These calculated values have been blurred a little, so none is exact.

The predicted migration barrier (in all three dimensions) for vacancy-assisted diffusion of substitutional In on Sn sites in O2Sn (P42/mnm, No. 136, rutile, q=-5) (remark: r2SCAN's barrier changed by -0.46 eV from the smaller supercell to the larger, so it may not be converged in the cell's size; The guest and the vacancy have formal charges of one sign, so they may repel, and be kept together only by the definition), using approximate HSE06, is about 2.06 eV.
Within approximate r²SCAN, the upper bound on the migration barrier (in all three dimensions) for vacancy-assisted diffusion of substitutional Te on Si sites in CSi (P63mc, No. 186, 4H, q=-2) comes to 5.30 eV.
Entry for diffusion of interstitial Co in BeO (P63mc, No. 186, wurtzite, q=0, unpaired electrons: 1): approximate r²SCAN upper bound on the migration barrier (in all three dimensions) = 1.2 eV.
We consider substitutional Ga on the Zr site next to substitutional Al on the Zr site in monoclinic O2Zr (P21/c, No. 14) (remark: the host may rearrange around Al_Zr–Ga_Zr(+1)), for which the approximate HSE06 transition level above valence band (+1/0) is 0.3 eV.
The approximate HSE06 data give the migration barrier (in all three dimensions) for vacancy-assisted diffusion of substitutional Al on Ga sites in GaSb (F-43m, No. 216, zinc-blende, q=-3) as about 1.9 eV.
The metastable transition level below conduction band (+2/+1) obtained with approximate HSE06 for a vacancy on the N sublattice next to substitutional Be on the Ga site in wurtzite GaN is 2.23 eV.
Note on interstitial O next to substitutional O on the C site in 4H-CSi: metastable transition level below conduction band (+2/+1) with approximate HSE06 is about 1.40 eV.
For the partition energy (inside Al0.5Ga0.5As less inside GaAs) of Se in place of As at the interface of Al0.5Ga0.5As on GaAs(001) (1.56×10¹⁴ per cm²), approximate HSE06 yields about -0.1 eV.
The approximate r²SCAN result for the migration barrier (in all three dimensions) of vacancy-assisted diffusion of substitutional Al on Pt sites in Pt (Fm-3m, No. 225, fcc) is 1.0 eV.
Applied to Mg incorporated on Ge or Si sites at the boundary between the Si0.75Ge0.25 layer and the underlying Si(001) (1.69×10¹⁴ per cm²) (remark: the alloy is an ordered stand-in), approximate r²SCAN gives the segregation energy (from the interior of Si0.75Ge0.25) as 0.0 eV.
Next is vacancy-assisted diffusion of substitutional La on Hf sites in HfO2 (Pca21, No. 29, polar orthorhombic, q=-5) (remark: The r2SCAN search in 96 sites also met a path whose top is at only about 2.7 eV), where approximate HSE06 puts the top of the highest hop in which the guest moves at 3.2 eV.
The approximate PBE0 data give the transition level above valence band (+1/0) for substitutional Zr on the In site next to substitutional Mg on the In site in bixbyite In2O3 as about 0.7 eV.
The value we adopt for the approximate r2SCAN+rVV10 with HSE06 band edges electron barrier of 1L-ZrNCl on a Pt3Sn(111) electrode (remark: this method failed a lab check: a barrier's change between two contacts, against spectra) is about 0.19 eV.
Approximate r²SCAN | Si migration by the vacancy mechanism in GaP (F-43m, zinc-blende, on Ga's site, paired with a vacancy of Ga, charge -2) | migration barrier (in all three dimensions) | 2.8 eV
The approximate r²SCAN result for the partition energy (inside Si less inside Si0.75Ge0.25) of substitutional B on Ge or Si sites at the Si/Si0.75Ge0.25(001) heterointerface (1.66×10¹⁴ per cm²) (remark: the alloy is an ordered stand-in) is 0.03 eV.
Density functional theory with approximate HSE06 puts the transition level below conduction band (+1/0) for substitutional Mg on the Si site next to substitutional Be on the Si site in 4H-CSi (remark: at or just beyond a band edge in HSE06) at about 3.14 eV.
With approximate r²SCAN, the lowest energy found relative to the nearest pair (charge -2, 4.36 Å apart) for substitutional Zr on the Hf site next to substitutional C on the O site in monoclinic HfO2 (P21/c, No. 14) is 0.1 eV.
For interstitial H at the Al0.25Ga0.75As/GaAs(001) interface (0.78×10¹⁴ per cm²), the approximate r²SCAN segregation energy (from the interior of Al0.25Ga0.75As) is about 0.05 eV.
